Pt(100) [Fm-3m] deposited on LaRh2(111) [Fd-3m]; ML-r2SCAN+rVV10 (remark: this method failed a lab check); separation work 4.17 J m⁻²
MgNi4Zn5(110) surface (P4/mmm); ML-PBEsol; specific surface energy 1.50 J m⁻²
Ni3SnSe2S2 (C2); ML-r2SCAN; rigidity modulus 24.7 GPa
PbRa(CO3)2 (P21/m); ML-r2SCAN (remark: without LO-TO splitting); maximum zone-center phonon frequency (no LO-TO splitting) 1529 cm-1
AgYSe2 (P-3m1), neutral Ag vacancy, Ag-rich; ML-r2SCAN; E_f 0.44 eV
AgCuCdSiSe4 (I-4), Mg on Cu's site; ML-r2SCAN with HSE06 band edges (remark: further charges may be stable); (1+/0) charge transition level above the VBM 1.34 eV
wolframite NbInO4(111) surface, from the bulk band edges; ML-HSE06; E_vac − E_VBM 8.30 eV
MgTl2SiP4 (I-42m), (112) surface; ML-r2SCAN; specific surface energy 0.66 J m⁻²
MgWO3(TeO3) (R3); ML-HSE06; predicted energy band gap 4.50 eV
Co5Si10Ni12Ge15Bi8 (P4/mmm); ML-r2SCAN; rigidity modulus 43.4 GPa
amorphous 47.1Ga2O3–52.9HfO2 (mol%); ML-r2SCAN+rVV10 (remark: a learned potential made the glass); mass density ρ_m 6.89 g/cc
CsNbPS6 (P21/c); ML-r2SCAN+rVV10; m_h* 6.6 m₀